Estimates, from a fitted model

For each compound: ML-estimated lattice constant c [nm]; ML-estimated Young's modulus [gigapascals]; ML-estimated melting temperature [K]; ML-estimated θ_D [kelvin]
K0.94Rb0.06TcO4 (I41/a): 1.33 27 796 240
SrCu1.65K0.1P2 (I4/mmm): 1.72 110 1405 330
NbHN2 (R-3m): 1.26 170 1358 470
Cu0.9Ge0.1Au (P4/mmm): 0.92 90 1108 200
Nb3GaN2 (P63/mmc): 1.81 300 2072 470
SnNF (R-3m): 1.13 160 1397 400
Bi1.12Sb0.88Te1.2O1.8 (R-3m): 1.93 73 1033 200
RbZnO (I-4m2): 0.92 43 1018 220
S5Ga2Pb2 (P41212): 1.12 48 1098 210
Lu6CrO12 (R-3): 0.98 180 2104 380
Ge7Hf10 (P63/mcm): 0.484 210 2479 310
Ca2SeSi2ClO7 (P4bm): 0.67 80 1416 420
Sr2GeSb4Se10 (P42/mbc): 1.15 39 978 180
FeS3 (P-421m): 0.60 130 1053 450
CsP (P-6m2): 0.87 20 912 140
MnCoO2 (R-3m): 1.23 150 1896 470
Rb2ZnF4 (I4/mmm): 1.52 52 958 290
LuB2Ir3 (P6/mmm): 0.308 330 2506 380
YNi2C2 (P4/mbm): 0.81 190 1820 450
O0.83Au1.17 (P4/mmm): 0.82 41 974 140
LuZrSi (P4/nmm): 0.77 140 2230 310
ScInCu (P63mc): 0.426 130 1290 320
RbCdSi (P4/nmm): 1.15 35 849 200
Ba3TbAlO6 (R-3c): 1.41 130 2005 340
Ta2SnC (P63/mmc): 1.40 220 2336 300
Re3MoO12 (P4/nmm): 0.54 180 1235 340
TlRbS2 (I-42d): 0.90 29 882 160
GdMgSn (I4/mmm): 0.72 90 1606 250
MgCdCoNiTi4O12 (R-3): 1.59 210 1689 570
K3Ga2F9 (P63cm): 0.83 49 980 320
TiCs2 (P63/mmc): 1.15 7.0 552 79
BaNi1.9Co0.1As2 (I4/mmm): 1.30 77 1405 240